compound  space group  functional  predicted band gap [eV]
Hf6FeBiO17  P222_1, no. 17  ML-HSE  1.70
C12H8Cl2CoN4S2  P-1, no. 2  ML-HSE  3.01
NiAl2S4  P-3m1  ML-HSE06 with spin-orbit coupling  2.43
Ac2O3  C2/m, no. 12  ML-G0W0 with spin-orbit coupling  5.25